ML estimates for real and hypothetical materials.

compound	symmetry	theory	reflectivity (650 nm) [%]
VTa2Al	I4/mmm	ML-DFT (r2SCAN)	56.9
Y2Cu7Al12	P-3	ML-DFT (r2SCAN)	65.4
Al3Au4	Im-3m	ML-DFT (r2SCAN)	71.8
GaZnPtIr	P4mm	ML-DFT (r2SCAN)	55.1
Ti2Mn4Ge2Pd	P21	ML-DFT (r2SCAN)	54.2
PtCuFeNb	Pmmm	ML-DFT (r2SCAN)	62.4
BaSrTh2Ir	P4/mmm	ML-DFT (r2SCAN)	53.7
CaGa2Ge2	P-3m1	ML-DFT (r2SCAN)	49.0
Pd3Ir2Nb3	P-62m	ML-DFT (r2SCAN)	57.1
Al5CaSr4P	P-6m2	ML-DFT (r2SCAN)	52.4
Tb2Se5	Cmcm	ML-r2SCAN+rVV10	70.7
Se3In12Sn	P1	ML-DFT (r2SCAN)	69.1
Ga3Au8Ca3	C2/m	ML-DFT (r2SCAN)	69.5
Hf4N2PS	P-6m2	ML-DFT (r2SCAN)	57.0
Th3Al2In3SiAu6	P312	ML-DFT (r2SCAN)	56.0
PtRhCaLa	Amm2	ML-DFT (r2SCAN)	53.5